Calculated results with some random noise added

approximate HSE06 predicts that one Si atom in place of a host Ga atom and the Ge_Ga substitutional defect on neighbouring sites in wurtzite GaN has a binding energy (positive if they attract) (Ge_Ga(+1) + Si_Ga(+1) → Ge_Ga–Si_Ga(+2)) of -0.33 eV.
approximate HSE06 gives a vacancy of S next to a vacancy of S in 2H-WS2 in P63/mmc (remark: v_S–v_S(-2) has its parts in two layers) a fixed-charge binding energy (q = -2) of 0.02 eV.
approximate HSE06 predicts that the -2 state of W(Ti) diffusing via V(Ti) in anatase TiO2 has an energy barrier for diffusion (excluding formation) (along [1 0 0]) of 2.84 eV.
approximate HSE06 gives Be substituting for Si with Be on the Si sublattice as its nearest neighbour in 4H-SiC (remark: Be_Si–Be_Si(0) may not be converged; Be_Si–Be_Si can rearrange into a lower defect) a transition level above valence band (0/-1) of 0.13 eV.
approximate HSE06 predicts that substitutional hafnium on the lanthanum sublattice paired with a missing oxygen atom in hexagonal La2O3 (remark: a level of v_O(-1) may be missing) has an energy lowering upon pairing, Hf_La(-1) + v_O(-1) → Hf_La–v_O(-2) of 0.99 eV.
approximate HSE06 gives O on S's site next to interstitial H in bulk 2H-MoS2 a binding energy of the pair in charge state 0 of 0.98 eV.
approximate HSE06 predicts that interstitial H immediately neighbouring a single N vacancy in beta-Si3N4 (remark: the host may rearrange around v_N–H_i(0)) has a binding energy with pair and constituents neutral of 3.78 eV.
approximate HSE06 gives a vacancy of O next to a vacancy of O in bixbyite In2O3 in Ia-3 a +4/+2 thermodynamic level (from VBM) of 1.09 eV.
approximate r2SCAN gives diffusing Al interstitials carrying total charge +3 in quartz-type GeO2 a hopping barrier for long-range diffusion (along [0 0 1]) of 0.16 eV.
approximate HSE06 gives the C_O-Sr_Hf complex in monoclinic HfO2 in P21/c a complex binding energy for total charge -2 of 0.2 eV.
approximate r2SCAN gives Fe_i in the 0 charge state in Ge (diamond-cubic, unpaired electrons: 2) (remark: The search reached its limit of time before it had tried every likely hop, so a lower path is likelier than usual; By the program's test, r2SCAN's top is a crossing of two electronic states, and not a smooth saddle) a migration barrier (in all three dimensions) of 0.58 eV.
approximate HSE06 predicts that C on B's site next to C on B's site in cubic BN has a binding energy (positive if they attract) (C_B(-1) + C_B(+1) → C_B–C_B(0)) of 1.42 eV.
approximate HSE06 predicts that a complex of one N atom in place of a host O atom and N at a site normally held by O at nearest-neighbour separation in HfZrO4 in Pc (an ordered alloy) has a ε(+3/+2) referenced to the valence band edge of 2.26 eV.
approximate HSE06 gives F(i) [-1] in zinc-blende InP a rate-limiting migration barrier (in all three dimensions) of 1.14 eV.
approximate HSE06 predicts that a complex of fluorine substituting for oxygen and a Sn_Ga substitution in crystalline InGaZnO4, with Ga and Zn ordered in rows has a pair binding energy (F_O(+1) + Sn_Ga(+1) + 2 e⁻ → F_O–Sn_Ga(0)) of 0.42 eV.
approximate r2SCAN gives Mo_i in the +2 charge state in bixbyite Sc2O3 (unpaired electrons: 2) a hopping barrier for long-range diffusion (in all three dimensions) of 2.55 eV.